Machine-learning estimates, not calculations

Compound  Space group  Case  Theory  Remark  Result
wurtzite AlN  P63mc  Mn on Al's site next to a vacancy of Al  estimated HSE06  -  binding energy (positive if they attract) (Fermi level at mid-gap) 0.23 eV
baddeleyite-type HfO2  -  Si–Co defect pair (Si_Hf–Co_i)  estimated HSE06  shallow levels aren't counted  transition level above valence band (+3/+2) 1.54 eV
diamond cubic Si  Fd-3m  Li–Mn defect pair (Li_i–Mn_i)  estimated HSE06  shallow levels aren't counted  transition level below conduction band (+1/0) 0.19 eV
HfZrO4 (hafnium zirconium oxide)  Pc  Zn–vacancy defect pair (Zn_Zr–Vac_Hf), modeled as an ordered alloy  ML-predicted HSE06  shallow levels aren't counted  transition level above valence band (-3/-4) 2.17 eV
wurtzite GaN  P63mc  vacancy of Ga next to interstitial N  surrogate HSE06  -  binding energy (positive if they attract) (v_Ga(+1) + N_i(+1) → v_Ga–N_i(+2)) 3.9 eV
alpha-quartz GeO2  P3121  Te on O's site next to a vacancy of Ge  estimated HSE06  shallow levels aren't counted  transition level above valence band (0/-1) 4.36 eV
bixbyite Y2O3  -  Nb–Zn defect pair (Nb_Y–Zn_Y)  ML-predicted HSE06  shallow levels aren't counted  transition level above valence band (0/-1) 4.42 eV
θ-Al2O3  C2/m  Ga–Te defect pair (Ga_O–Te_O)  estimated HSE06  shallow levels aren't counted  transition level above valence band (+1/0) 3.6 eV